Machine-learning estimates, not calculations

* ordered Hf0.5Zr0.5O2 (Pc, #7), Mn interstitial adjacent to a Re atom occupying a Hf lattice site (Mn_i–Re_Hf), compositionally ordered alloy: estimated HSE06 E_bind ((Re_Hf-Mn_i)••••••• formed from Re_Hf••• + Mn_i••••, positive if bound) -1.2 eV
* bixbyite In2O3, Zr atom occupying an In lattice site adjacent to a Ca atom occupying an In lattice site (Zr_In–Ca_In): estimated HSE06 E_bind ((Ca_In-Zr_In)× formed from Ca_In′ + Zr_In•, positive if bound) 0.54 eV
* cubic GaP, Zr atom occupying a Ga lattice site adjacent to a Sn atom occupying a Ga lattice site (Zr_Ga–Sn_Ga): estimated HSE06 E_bind ((Sn_Ga-Zr_Ga)• formed from Sn_Ga• + Zr_Ga×, positive if bound) 0.05 eV
* monoclinic HfO2 (P21/c, #14), Mn interstitial adjacent to a Mg atom occupying a Hf lattice site (Mn_i–Mg_Hf): estimated HSE06 E_bind (neutral defects, positive if bound) 5.5 eV
* alpha-GaN, S atom occupying a N lattice site adjacent to a Mo atom occupying a Ga lattice site (S_N–Mo_Ga): surrogate HSE06 E_bind ((Mo_Ga-S_N)••• formed from Mo_Ga•• + S_N•, positive if bound) -1.16 eV
* cubic Sc2O3 (Ia-3), Hf on Sc's site next to S on O's site: ML-predicted HSE06 E_bind (EF at midgap, positive if bound) 0.06 eV
* 4H-SiC, vanadium atom occupying a Si lattice site adjacent to a Ti atom occupying a Si lattice site: estimated HSE06 E_bind (EF at midgap, positive if bound) 0.21 eV
* HfSiO4 (I41/amd, #141), K interstitial adjacent to a C atom occupying an O lattice site (K_i–C_O): surrogate HSE06 E_bind ((C_O-K_i)•• formed from C_O• + K_i•, positive if bound) 0.39 eV